Estimated by a model fitted to DFT

ML-HSE06 run on Ge in Fd-3m, Ca_Ge–V_Ge pair [-2], diamond-cubic finished: migration barrier = 2.05 eV
ML-estimated HSE06 run on alpha-Al2O3, one O atom in an interstitial position immediately neighbouring interstitial Mn finished: binding energy of the neutral pair = 3.23 eV
estimated HSE06 run on crystalline InGaZnO4, with Ga and Zn ordered in rows, Na_In-Sn_In pair (remark: shallow levels aren't counted) finished: 0/-1 level, VBM-referenced = 0.62 eV
ML-estimated HSE06 run on monoclinic ZrO2 in P21/c, interstitial H as a nearest neighbour of the S-on-O substitution finished: binding energy for S_O(0) + H_i(-1) → S_O–H_i(-1) = 0.28 eV
ML-predicted r2SCAN run on silicon, B atom at an interstitial site in charge state +3 finished: rate-limiting migration barrier = 0.43 eV
ML-predicted HSE06 run on β-Si3N4, Fe on the Si site paired with Ge on the Si site (remark: shallow levels aren't counted) finished: thermodynamic charge transition level (-1/-2) from the valence band = 3.96 eV
ML-predicted HSE06 run on rutile SnO2, complex of Ag at a Sn site and Mg replacing a Sn atom finished: binding energy with pair and constituents neutral = 1.42 eV
ML-estimated HSE06 run on LaAlO3 in R-3c, W migration by the interstitial mechanism, rhombohedral, charge +4 finished: rate-limiting migration barrier = 2.29 eV